The following values are all machine-learning estimates of the named functional's results, rather than calculations or measurements. Some random noise has been added.

Note on the TiN(001)/polar orthorhombic hafnia-type ZrO2(210) stack with 1.1e15 atoms/cm² of S between the layers (remark: this method failed a lab check: a work of adhesion's change between two substrates): relaxed work of adhesion with surrogate r2SCAN+rVV10 is 0.5 J/m2.
Question: For a single vanadium interstitial immediately neighbouring H on the Te sublattice in zinc-blende CdTe, what is the binding energy (neutral pair relative to its separate neutral parts, positive if bound) in surrogate HSE06? Answer: 1.95 eV.
When SiGe, ordered as zinc blende (the real alloy is random) with the Hf_i defect sitting right next to one B atom in place of a host Si atom is treated with surrogate HSE06, the binding energy (drop in energy from two distant neutral defects to one neutral pair) is 1.3 eV.
In the case of an interface holding 5.7 atoms/nm² of O between Ta(110) and baddeleyite-type HfO2(-111) (remark: this method failed a lab check: a work of adhesion's change between two substrates), the work of separation from surrogate r2SCAN+rVV10 is 1.68 J/m2.
Next is the O_Si substitutional defect in the first coordination shell of a substitutional Cd atom in silicon, where surrogate HSE06 puts the binding energy (cost of moving the two defects far apart, all species neutral) at about 1.96 eV.
Note on C occupying one Si site at the YNi/Si(001) interface (remark: an idealized interface): solute segregation energy (energy with the dopant at its preferred interface site less that with it in the semiconductor) with surrogate r2SCAN is -0.6 eV.
For a system consisting of W(110) bonded to α-cristobalite-type SiO2(111) with Cl at an areal density of 9.5 nm^-2 in between (remark: this method failed a lab check: a work of adhesion's change between two substrates), the surrogate r2SCAN+rVV10 relaxed film-substrate work of separation is about 0.46 J/m².
Within the surrogate HSE06 approximation, the binding energy (neutral pair relative to its separate neutral parts, positive if bound) for a defect pair in InGaAs2 (P-4m2) with substitutional Sb on the As site next to an interstitial Na atom takes the value 0.02 eV.
Modelling the Sn(100)/ZnWO4(010) (wolframite structure) junction incorporating S at a dose of 5.5e14 cm^-2 (remark: this method failed a lab check: a work of adhesion's change between two substrates) with surrogate r2SCAN+rVV10, one finds that the relaxed film-substrate work of separation is 0.5 J/m².
Our surrogate HSE06 estimate of the binding energy (cost of moving the two defects far apart, all species neutral) for a defect pair in SiGe (F-43m) with Ga occupying one Si site next to substitutional vanadium on the Ge site is 0.9 eV.
